Surrogate-model predictions

ML-estimated r2SCAN+rVV10 predicts that Ta2Ni(211) (I4/mcm) on top of Cs(100) (Im-3m) has a work per unit area to separate the interface into two free surfaces of 1.03 J m-2.

ML-estimated r2SCAN+rVV10 predicts that Fm-3m YP(100) on Pnma ZrPtGe(101) has a work per unit area to separate the interface into two free surfaces of 1.74 J m-2.

ML-estimated r2SCAN+rVV10 gives CuBr(100) (F-43m) on top of SrHfO3(010) (Pnma) a work per unit area to separate the interface into two free surfaces of 0.93 J m-2.

ML-estimated r2SCAN+rVV10 gives Cu(100) (Fm-3m) on top of HfH2(101) (I4/mmm) a work per unit area to separate the interface into two free surfaces of 2.59 J m-2.

ML-estimated r2SCAN+rVV10 predicts that InS(010) (Pnnm) on top of ZnAs2(010) (P21/c) has a work per unit area to separate the interface into two free surfaces of 0.69 J m-2.

ML-estimated r2SCAN+rVV10 gives Cu3Al(100) (Pmmn) on top of MoSi2(110) (I4/mmm) a work per unit area to separate the interface into two free surfaces of 3.48 J m-2.

ML-estimated r2SCAN+rVV10 gives Pd2B(010) (Pnnm) on top of ThSe(100) (Fm-3m) a work per unit area to separate the interface into two free surfaces of 2.02 J m-2.

ML-estimated r2SCAN+rVV10 gives Fm-3m Cu(100) on Pm-3m Ba3SnO(100) a work per unit area to separate the interface into two free surfaces of 1.69 J m-2.